LaSm3H12O12 [Pma2, no. 28] by ML-r2SCAN → shear modulus of elasticity 32.0 GPa
SrMn3S4 [P3121] by ML-r2SCAN → shear modulus of elasticity 21.0 GPa
NdYSc2O6 [Pm, no. 6] by ML-LDA → shear modulus of elasticity 90 GPa
Y2Sn2Se3O2 [Pc, no. 7] by ML-r²SCAN+rVV10 → shear modulus of elasticity 25.1 GPa
SrLaCrO4 [I4mm, no. 107] by ML-r²SCAN+U → shear modulus of elasticity 88 GPa
CaZnO2 [Pnnm, no. 58] by ML-r²SCAN+U → shear modulus of elasticity 50 GPa
NbMn4Al [F-43m] by ML-r2SCAN → shear modulus of elasticity 84 GPa
Co5Ni3B4 [Amm2, no. 38] by ML-r2SCAN → shear modulus of elasticity 118 GPa
LiC2N2H11 [P21/c, no. 14] by ML-r²SCAN+rVV10 → shear modulus of elasticity 5.9 GPa
Ga16RhSn7O32 [Cm, no. 8] by ML-r2SCAN → shear modulus of elasticity 30.9 GPa
Cu7Ti10S20 [Cm, no. 8] by ML-r²SCAN+rVV10 → shear modulus of elasticity 43.8 GPa
Mn3Ga [I41/amd, no. 141] by ML-r2SCAN → shear modulus of elasticity 54 GPa
SiAs2O7 [P21, no. 4] by ML-r²SCAN+rVV10 → shear modulus of elasticity 55 GPa
Ta3CoB5 [R32] by ML-r2SCAN → shear modulus of elasticity 212 GPa
SrCoO2 [Pca21] by ML-r2SCAN → shear modulus of elasticity 33.8 GPa
potassium plumbite [Immm, no. 71] by ML-r2SCAN → shear modulus of elasticity 14.6 GPa